Machine-learning estimates for possibly hypothetical materials (not first-principles results)

crystal & symmetry & method & B$_{0}$ [GPa] \\
\hline
Hf$_{7}$C & P6$_{3}$/mmc & ML-PBEsol & 120 \\
Ti$_{2}$Fe$_{12}$Si$_{10}$Bi$_{3}$B$_{3}$ & P4/nmm & ML-r2SCAN & 86 \\